Neural-network predictions for possibly hypothetical materials (not simulated directly).

Q: What does ML-DFT-r2SCAN give for In3La6Mg3O3Sc4Zn3 in P3m1, trigonal?
A: The −ε_1/ε_2 at 633 nm is 0.15.

Q: What does ML-DFT-r2SCAN give for Fe9Ga8MgNa4Ti in P4/mmm, tetragonal?
A: The −ε_1/ε_2 at 633 nm is 0.09.